Estimates for ideal, clean interfaces

1. cubic HfRu(110) deposited on orthorhombic SrCaSi(001): surrogate r2SCAN+rVV10 (remark: this method failed a lab check: work of separation) work per unit area to separate the interface into two free surfaces 1.91 J m⁻²
2. cubic RbF(100) deposited on t-HfO$_2$(100): surrogate r2SCAN+rVV10 work per unit area to separate the interface into two free surfaces 0.98 J m⁻²
3. hexagonal Pm(0001) deposited on tetragonal CuGaS$_2$(101): surrogate r2SCAN+rVV10 (remark: this method failed a lab check: work of separation) work per unit area to separate the interface into two free surfaces 2.58 J m⁻²
4. cubic TmMg(100) deposited on orthorhombic SrCaGe(100): surrogate r2SCAN+rVV10 (remark: this method failed a lab check: work of separation) work per unit area to separate the interface into two free surfaces 1.28 J m⁻²
5. tetragonal Ta$_4$N$_5$(001) deposited on cubic LaSn$_3$(100): surrogate r2SCAN+rVV10 work per unit area to separate the interface into two free surfaces 2.12 J m⁻²
6. Ca(111)–YPO$_4$(100) interface: surrogate r2SCAN+rVV10 (remark: this method failed a lab check: a work of adhesion's change between two substrates) reversible work per unit area to separate the interface into two free surfaces 1.06 J m⁻²
7. Pnma MoGe2(100) on I4/mcm Zr2Si(101): surrogate r2SCAN+rVV10 work per unit area to separate the interface into two free surfaces 3.59 J m⁻²
8. monoclinic PbTi$_3$O$_7$(100) deposited on cubic Ar(100): surrogate r2SCAN+rVV10 work per unit area to separate the interface into two free surfaces 0.23 J m⁻²
9. P63/mmc Hf3Al3C5(0001) on Pm-3m HfIr3(111): surrogate r2SCAN+rVV10 work per unit area to separate the interface into two free surfaces 4.62 J m⁻²
10. P63/mmc Sr(10-11) on P-4m2 AlInAs2(001) [zincblende (100)]: surrogate r2SCAN+rVV10 (remark: this method failed a lab check: work of separation) work per unit area to separate the interface into two free surfaces 1.64 J m⁻²
11. tetragonal Mo$_5$Si$_3$(100) deposited on cubic RhSi(100): surrogate r2SCAN+rVV10 work per unit area to separate the interface into two free surfaces 4.06 J m⁻²
12. Pm-3m VTc(110) on P63/mmc K3Sb(0001): surrogate r2SCAN+rVV10 (remark: this method failed a lab check: work of separation) work per unit area to separate the interface into two free surfaces 0.86 J m⁻²